Surrogate-model predictions

4H-SiC, N–vacancy pair moving on the C sublattice, q = 0 / estimated r²SCAN / migration barrier: 3.77 eV
α-Al2O3 in R-3c, interstitial Na next to interstitial O / ML-estimated HSE / E$_b$ ((Na$_\text{i}$–O$_\text{i}$)$^{••}$ formed from Na$_\text{i}^{•}$ + O$_\text{i}^{•}$, isolated defects minus complex): -0.14 eV
wurtzite GaN in P63mc, La on Ga's site next to Li on Ga's site / estimated HSE / E$_b$ ((La$_\text{Ga}$–Li$_\text{Ga}$)$^{×}$ formed from La$_\text{Ga}^{×}$ + Li$_\text{Ga}^{×}$, isolated defects minus complex): 0.93 eV
monoclinic HfO2 in P21/c, Mg on Hf's site next to interstitial O / surrogate HSE (remark: shallow levels aren't counted) / transition level ε(0/+1) measured from the VBM: 0.83 eV